Formula; Functional; Remark; Result
AlGaAs (12.5% Al)–In0.25Al0.75As0.5625Sb0.4375 heterointerface grown on GaAs(001); ML-HSE06 + spin-orbit coupling; this method failed a lab check; conduction band offset E_c(In0.25Al0.75As0.5625Sb0.4375) − E_c(Al0.125Ga0.875As) 0.0 eV
SiGe (28.125% Ge)–Si0.84375Ge0.125Sn0.03125 heterointerface grown on Si0.5Ge0.5(001); ML-HSE06 + spin-orbit coupling; this method failed a lab check; conduction band offset E_c(Si0.84375Ge0.125Sn0.03125) − E_c(Si0.71875Ge0.28125) -0.1 eV
InAs–Al0.0625Ga0.9375As0.3125Sb0.6875 heterointerface grown on InP(001); ML-HSE06 + spin-orbit coupling; this method failed a lab check; conduction band offset E_c(Al0.0625Ga0.9375As0.3125Sb0.6875) − E_c(InAs) 0.8 eV
AlPSb (18.75% Sb)–Al0.4375Ga0.5625As0.8125Sb0.1875 heterointerface grown on GaAs(001); ML-HSE06 + spin-orbit coupling; this method failed a lab check; conduction band offset E_c(Al0.4375Ga0.5625As0.8125Sb0.1875) − E_c(AlP0.8125Sb0.1875) 0.6 eV
InAlN (18.75% In)–AlN heterointerface grown on ZnO(0001); ML-HSE06 + spin-orbit coupling; this method failed a lab check; conduction band offset E_c(AlN) − E_c(In0.1875Al0.8125N) 1.0 eV
GaP0.3125Sb0.6875/AlAs0.25P0.75 on In0.1875Ga0.8125P(001); ML-HSE06 + spin-orbit coupling; this method failed a lab check; conduction band offset E_c(AlAs0.25P0.75) − E_c(GaP0.3125Sb0.6875) -0.3 eV
In0.8125Ga0.1875As0.3125P0.6875–Al0.5Ga0.5As0.375Sb0.625 heterointerface grown on InP(001); ML-HSE06 + spin-orbit coupling; this method failed a lab check; conduction band offset E_c(Al0.5Ga0.5As0.375Sb0.625) − E_c(In0.8125Ga0.1875As0.3125P0.6875) 0.8 eV
In0.125Al0.625Ga0.25As0.25Sb0.75/In0.0625Ga0.9375Sb on GaSb(001); ML-HSE06 + spin-orbit coupling; this method failed a lab check; conduction band offset E_c(In0.0625Ga0.9375Sb) − E_c(In0.125Al0.625Ga0.25As0.25Sb0.75) -0.4 eV